Crystal  Functional  Remark  Energy of formation [eV per atom]
amorphous Ta<sub>0.59</sub>Al<sub>0.18</sub>Nb<sub>0.14</sub>Hf<sub>0.09</sub>O<sub>2.27</sub>  ML-r²SCAN+rVV10  a learned potential made the glass  -3.08